Machine-learning estimates for real and hypothetical materials:

Formula  Symmetry  Case  Theory  Remark  Transition level above valence band (+1/0) [eV]
K2SrP4O12  I-4  Gd substituting for Sr  ML-HSE06  further charges may be stable; 4f levels left out  6.7
titanium(IV) oxide (TiO2)  P21/c  H at an interstitial site  ML-r2SCAN with HSE06 band edges  further charges may be stable  3.4
Ba2CaBN3  P-3  N vacancy  ML-DD-RSH-CAM  further charges may be stable  2.3
gallium copper silver fluoride GaCuAg3F9  Ima2  O substituting for F  ML-r2SCAN with HSE06 band edges  further charges may be stable  0.5
ZnGa4As4S  R3m  S on the As site  ML-r2SCAN with HSE06 band edges  further charges may be stable  1.5
potassium silver antimonide K2AgSb  Cmcm  Te substituting for Sb  ML-HSE06  further charges may be stable  1.7
Cd3Se2S  Cc  H at an interstitial site  ML-DD-RSH-CAM  further charges may be stable  2.2
BaGa2PoO6  Pnma  N substituting for O  ML-r2SCAN with HSE06 band edges  further charges may be stable  0.9
NaSbO(O2)  C2/m  O vacancy  ML-DD-RSH-CAM  further charges may be stable  4.2
lead(II) titanate (PbTiO3)  P4mm  C substituting for O  ML-r2SCAN with HSE06 band edges  further charges may be stable  1.6
strontium mercury zinc sulfide SrHgZn2S4  I-42m  La substituting for Hg  ML-HSE06  further charges may be stable  2.3
Ag2MgSiS4  I-4  P substituting for Si  ML-HSE06  further charges may be stable  2.3
In2AsP  P-4m2  Sn substituting for In  ML-r2SCAN+rVV10 with HSE06 band edges  further charges may be stable  0.9
BGaO3  R-3  Mg on B's site  ML-HSE06  further charges may be stable  0.8
Ba3AlF9  Pnma  S on F's site  ML-r2SCAN with HSE06 band edges  further charges may be stable  3.3
indium orthotantalate (InTaO4)  C2/c  O vacancy  ML-HSE06  further charges may be stable  3.4
silver zinc indium sulfide AgZn3InS5  P1  Zn on the Ag site  ML-HSE06  further charges may be stable  2.4
Cu2MgGeTe4  I-42m  In substituting for Mg  ML-HSE06  further charges may be stable  0.9
zinc indium tin phosphide ZnIn2SnP4  I-42m  Bi substituting for Zn  ML-HSE06  further charges may be stable  1.4
cobalt platinum sulfide CoPt2S4  P2/m  I substituting for S  ML-HSE06  further charges may be stable  1.0
cesium magnesium sulfide Cs6MgS4  P63mc  S vacancy  ML-r2SCAN with HSE06 band edges  further charges may be stable  2.4
B3 magnesium monosulfide  -  N substituting for S  ML-r2SCAN with HSE06 band edges  further charges may be stable  0.9
silver scandium selenide AgScSe2  P-3m1  Se on the Ag site  ML-r2SCAN+rVV10 with HSE06 band edges  further charges may be stable  0.4
magnesium tin arsenide MgSnAs2  I-42d  Li substituting for Mg  ML-r2SCAN with HSE06 band edges  further charges may be stable  0.0